* amorphous La73Sr19Al8 oxynitride with 49% N: ML-r2SCAN+rVV10 (remark: a learned potential made the glass) Young's modulus 63 GPa
* glassy HfO₂-SrO-B₂O₃ (39.8 mol% SrO and 17 mol% B₂O₃, balance HfO₂): ML-r2SCAN+rVV10 (remark: a learned potential made the glass) Young's modulus 76 GPa
* glassy Se₆₈Sb₁₉Ge₁₃: ML-r2SCAN+rVV10 (remark: a learned potential made the glass) Young's modulus 16.5 GPa
* glassy HfO₂-Sc₂O₃-WO₃ (29.8 mol% WO₃ and 19 mol% Sc₂O₃, balance HfO₂): ML-r2SCAN+rVV10 (remark: a learned potential made the glass) Young's modulus 101 GPa
* glassy SiO₂-B₂O₃-Al₂O₃ (15.7 mol% B₂O₃ and 15 mol% Al₂O₃, balance SiO₂): ML-r2SCAN+rVV10 (remark: a learned potential made the glass) Young's modulus 61 GPa
* glassy C₀.₇₁H₀.₂₁Si₀.₀₈ (2.568 g/cm3): ML-r2SCAN+rVV10 (remark: a learned potential made the glass) Young's modulus 311 GPa
* amorphous Ga46Zn41W13 oxide: ML-r2SCAN+rVV10 (remark: a learned potential made the glass) Young's modulus 82 GPa
* glassy B₆₈Hf₃₂ (2.795 g/cm3): ML-r2SCAN+rVV10 (remark: a learned potential made the glass) Young's modulus 343 GPa
* glassy Ge₀.₆₇Si₀.₃₃O₀.₈N₀.₈: ML-r2SCAN+rVV10 (remark: a learned potential made the glass) Young's modulus 116 GPa
* amorphous W65Ge35 oxide: ML-r2SCAN+rVV10 (remark: a learned potential made the glass) Young's modulus 38.3 GPa
* amorphous Ti50Si27Te23 oxide: ML-r2SCAN+rVV10 (remark: a learned potential made the glass) Young's modulus 72 GPa
* glassy S₅₀Zr₃₁Sb₁₉: ML-r2SCAN+rVV10 (remark: a learned potential made the glass) Young's modulus 55 GPa
* glassy Ge₄₉Se₃₄Si₁₇: ML-r2SCAN+rVV10 (remark: a learned potential made the glass) Young's modulus 49.9 GPa
* melt-quenched amorphous Fe₄₀Co₃₅Ta₁₄Al₁₁: ML-r²SCAN (remark: a learned potential made the glass; the modulus is about 15% above a fully relaxed glass's) Young's modulus 155 GPa
* amorphous Ta87Mg13 oxide: ML-r2SCAN+rVV10 (remark: a learned potential made the glass) Young's modulus 95 GPa
* melt-quenched amorphous Fe₆₉B₁₄P₁₀Si₇: ML-r²SCAN (remark: a learned potential made the glass; the modulus is about 15% above a fully relaxed glass's) Young's modulus 167 GPa
* glassy Mo₄₇B₄₄Co₉: ML-r²SCAN (remark: a learned potential made the glass; the modulus is about 15% above a fully relaxed glass's) Young's modulus 269 GPa
* amorphous Al47Si31Ta22 oxide: ML-r2SCAN+rVV10 (remark: a learned potential made the glass) Young's modulus 93 GPa
* glassy C₉₄W₄N₂ (2.513 g/cm3): ML-r2SCAN+rVV10 (remark: a learned potential made the glass) Young's modulus 354 GPa
* glassy Al₀.₅₁Si₀.₃₅Ba₀.₁₄O₁.₄₄N₀.₁₁: ML-r2SCAN+rVV10 (remark: a learned potential made the glass) Young's modulus 90 GPa
* glassy P₂O₅-TiO₂ (42.9 mol% P₂O₅, balance TiO₂): ML-r2SCAN+rVV10 (remark: a learned potential made the glass) Young's modulus 67 GPa
* glassy Ga₄₃Se₃₄P₂₃: ML-r2SCAN+rVV10 (remark: a learned potential made the glass) Young's modulus 57 GPa
* melt-quenched amorphous Nb₅₇W₄₃: ML-r²SCAN (remark: a learned potential made the glass; the modulus is about 15% above a fully relaxed glass's) Young's modulus 143 GPa
* amorphous Zr22Sb25Se53: ML-r2SCAN+rVV10 (remark: a learned potential made the glass) Young's modulus 33.9 GPa